Estimated by a model fitted to DFT

[surrogate HSE06] polar orthorhombic HfO2, nearest-neighbor pair of Lu substituting for Hf and substitutional Al on the Hf sublattice: binding energy of the pair in charge state +1 = 1.28 eV